# A fitted model's guesses for known or invented materials

Task: estimate the ML-r2SCAN result for a dilute Pt solute in Pd in Fm-3m.
Answer: solution energy relative to the elemental solute -0.10 eV

Task: estimate the ML-r2SCAN+rVV10 result for nitrogen dissolved at low concentration in Bi in R-3m.
Answer: solution energy relative to the elemental solute 2.79 eV

Q: What does ML-r2SCAN give for a dilute Ga solute in Mo in Im-3m?
A: The solution energy relative to the elemental solute is -0.22 eV.

Q: What does ML-r2SCAN+rVV10 give for dilute substitutional fluorine (FC) in C in P63/mmc?
A: The solution energy relative to the elemental solute is 4.60 eV.

Task: estimate the ML-r2SCAN result for silver dissolved at low concentration in Hf in P6/mmm.
Answer: solution energy relative to the elemental solute 0.46 eV

Task: estimate the ML-r2SCAN result for cobalt dissolved at low concentration in W in Im-3m.
Answer: solution energy relative to the elemental solute 1.19 eV

Q: What does ML-r2SCAN give for a dilute Mo solute in Zr in P63/mmc?
A: The solution energy relative to the elemental solute is 1.24 eV.

Q: What does ML-r2SCAN+rVV10 give for a dilute Pd solute in Sb in R-3m?
A: The solution energy relative to the elemental solute is 0.13 eV.

Q: What does ML-r2SCAN give for silver dissolved at low concentration in Ta in Im-3m?
A: The solution energy relative to the elemental solute is 1.00 eV.

Task: estimate the ML-r2SCAN result for barium dissolved at low concentration in 3C-Ag.
Answer: solution energy relative to the elemental solute 1.05 eV

Q: What does ML-r2SCAN give for aluminum dissolved at low concentration in Co in P63/mmc?
A: The solution energy relative to the elemental solute is -0.83 eV.